Approximate values: calculated results with some random noise added.

The binding energy (positive if they attract) (between neutral defects) that approximate DFT-HSE06 assigns to a defect pair of a H interstitial defect and a N interstitial in α-gallium nitride is 2.97 eV.
Approximate r²SCAN with hybrid band edges puts the electron barrier for amorphous Y0.9Ge0.1O1.55 on GaN (remark: a learned potential made the glass; this method failed a lab check: barrier for electrons) at about 1.0 eV.
Using approximate HSE06 + SOC, we find that the segregation energy from the bulk for substitutional Se on Si site 2 (2 Ge and 2 Si neighbours) in plane 2 of the a-Ti₀.₅₀(Si,Ge)0.50/Si₀.₅Ge₀.₅ contact (wide sample 7) is about -1.68 eV.
Entry for S migration by the vacancy mechanism in LaAlO3 (R-3c, rhombohedral, on O's site, paired with a vacancy of O, charge +2): approximate DFT-r2SCAN top of the highest hop in which the guest moves = 1.5 eV.
For C for Ge in plane 1 (site 3, with 1 Ti, 2 Ge and 1 Si as neighbours) at a contact of amorphous Ti0.33(Si,Ge)0.67 on Si0.5Ge0.5, sample 2, the shift of the electron barrier at the approximate r²SCAN (VASP, relaxed) level of theory is -0.02 eV.
Turning to a vacancy on the O sublattice in hafnium silicate (I4₁/amd), the approximate PBE0 metastable transition level above valence band (+1/0) amounts to 3.2 eV.
At the approximate DFT-HSE06 level, the migration barrier (within the (0 0 1) plane) for Ti interstitial migration in beryllium oxide (P6₃mc, wurtzite, q=+4) (remark: In r2SCAN another form that isn't compact lies up to 0.1 eV below the one that the barrier counts from) is 1.5 eV.
